U2Cr3Si sample notes — ML-estimated formation enthalpy should be -0.22 eV/atom.